Estimated by a model fitted to DFT

alpha-Al2O3, complex of a Ge_Al substitution and Re at an Al site / ML-HSE06 / binding energy (positive if they attract) (Ge_Al(-1) + Re_Al(-2) → Ge_Al–Re_Al(-3)) 0.21 eV
In2O3 (space group Ia-3), Pt migration by the interstitial mechanism, bixbyite, charge +4 / ML-predicted HSE06 / diffusion barrier 1.97 eV
4H-SiC (space group P63mc), complex of substitutional Ti on the Si site and the Cu interstitial at nearest-neighbour separation / ML-estimated HSE06 / Fermi-level-dependent binding energy at the conduction band's bottom 0.76 eV
ZnTe (space group F-43m), zirconium migration by the interstitial mechanism, zinc-blende, charge +4 / estimated HSE06 / hopping barrier for long-range diffusion 1.74 eV
cuprite Cu2O, Mo_int [+3] / estimated r2SCAN / migration barrier 0.9 eV
rutile GeO2, Fe_i-Li_i pair / estimated HSE06 / complex binding energy with E_F at the valence band's top -0.85 eV
polar orthorhombic HfO2, complex of fluorine on the oxygen site and rhenium on the hafnium site / surrogate HSE06 / stabilization energy of the pair in F_O(-1) + Re_Hf(-3) → F_O–Re_Hf(-4) 1.09 eV
β-Ga2O3 (space group C2/m), N_i defect and one Ti atom in place of a host Ga atom side by side / ML-estimated HSE06 (remark: shallow levels aren't counted) / +3/+2 level, VBM-referenced 0.72 eV
wurtzite GaN (space group P63mc), Li on Ga's site next to Y on Ga's site / estimated HSE06 / fixed-charge binding energy for Li_Ga(+1) + Y_Ga(0) → Li_Ga–Y_Ga(+1) 0.41 eV
tetragonal ZrO2, Al(i)(+3) / ML-r2SCAN / rate-limiting migration barrier 2.09 eV
Si (space group Fd-3m), Cd_int in the 0 charge state, diamond-cubic / ML-r2SCAN / energy barrier for diffusion (excluding formation) 0.84 eV
zinc-blende CdTe (space group F-43m), nearest-neighbour pair of one Cr atom in an interstitial position and a single F atom replacing Te / surrogate HSE06 / E_B (neutral) 0.68 eV
cubic Y2O3 (space group Ia-3), complex of substitutional gallium on the oxygen sublattice and a fluorine interstitial / ML-estimated HSE06 / fixed-charge binding energy for Ga_O(0) + F_i(-1) → Ga_O–F_i(-1) 0.89 eV
C (space group Fd-3m), Mo migration by the interstitial mechanism, diamond-cubic, charge +1 / estimated r2SCAN / long-range migration barrier 2.79 eV
wurtzite ZnO, Cl_O-P_O pair / surrogate HSE06 (remark: shallow levels aren't counted) / +2/+1 thermodynamic level (from VBM) 0.65 eV
HfZrO4 (space group Pc), first-neighbour pair formed by the F-on-O substitution and Be on the Zr sublattice, an ordered alloy / ML-predicted HSE06 / binding energy (positive if they attract) (Fermi level at the conduction band's bottom) 0.53 eV
germanium, Cl on Ge's site next to interstitial H / surrogate HSE06 (remark: shallow levels aren't counted) / transition level below conduction band (+2/+1) 0.36 eV
GaSb (space group F-43m), +2 state of the interstitial Si atom, zinc-blende / ML-estimated r2SCAN / hopping barrier for long-range diffusion 0.87 eV
wurtzite AlN (space group P63mc), nearest-neighbor pair of Si substituting for N and Fe on the Al site / estimated HSE06 / binding energy (Fermi level at the conduction band's bottom) -0.04 eV
AlAs (space group F-43m), Ge migration by the interstitial mechanism, zinc-blende, charge +4 / surrogate r2SCAN / rate-limiting migration barrier 1.97 eV
α-quartz SiO2, Cu_i interstitial beside an extra, interstitial Cu atom / estimated HSE06 / complex binding energy for total charge +3 -1.39 eV
crystalline InGaZnO4, with Ga and Zn ordered in rows, one Sb atom in place of a host Zn atom directly beside Sn at a site normally held by In / estimated HSE06 / binding energy of the pair in charge state +4 -0.89 eV
Sc2O3 (space group Ia-3), Co on interstitial sites carrying total charge +3, bixbyite / ML-HSE06 / long-range migration barrier 2.08 eV
SnO (space group P4/nmm), migration of interstitial platinum, tetragonal, charge +2 / estimated r2SCAN / rate-limiting migration barrier 1.08 eV
hexagonal La2O3 (space group P-3m1), complex of Ga substituting for La and an extra, interstitial H atom / ML-predicted HSE06 / charge-conserving binding energy for Ga_La(-2) + H_i(-1) → Ga_La–H_i(-3) 0.16 eV
zinc-blende GaP, first-neighbour pair formed by the Ge-on-Ga substitution and a single Zr atom replacing Ga / ML-estimated HSE06 / charge-conserving binding energy for Ge_Ga(+1) + Zr_Ga(0) → Ge_Ga–Zr_Ga(+1) 0.06 eV